Estimates, from a fitted model

# ML-estimated band gap energy [eV]; ML-estimated high-frequency relative permittivity; ML-estimated thermal conductivity [W/(m K)]; ML-estimated polycrystalline bulk modulus [GPa]; ML-estimated formation enthalpy [eV per atom]
CuAl0.18Ga0.82Te2, 1.4 9.3 4.14 52 -0.38
P2WO8, 3.6 3.28 4.74 46.3 -2.30
Er2I3Br6Cl9, 2.4 3.75 0.60 10.1 -1.10
CoLi4IO6, 2.6 3.54 1.74 77 -1.67
CaGe0.95Si0.05O3, 4.7 3.77 4.38 188 -2.69
Lu0.1Tb0.9VO4 (I4_1/amd), 3.6 3.96 7.4 130 -3.19
PbZn0.2Co1.8V2O8, 1.8 4.76 1.86 70 -1.92
CaSnHgS4, 2.5 5.8 0.82 40.7 -0.95
SnK4Se4, 2.3 3.86 0.82 16.6 -1.20
Ca3.4Ho0.6Sb3, 0.8 10.2 1.25 44.2 -1.16
MgSi0.8Ge0.2N2, 5.1 4.07 11.9 177 -1.28
Zn3Rb2S4, 3.8 4.24 1.40 33.9 -1.20
Sb3Se2FO11, 4.0 3.46 2.92 46.2 -1.36
Zn7Ta2O12, 3.7 4.00 3.77 160 -2.26
Tl6AgHgI9, 2.2 6.2 0.235 17.9 -0.56
Ni0.8Mg0.2O, 3.9 4.66 16.7 183 -1.63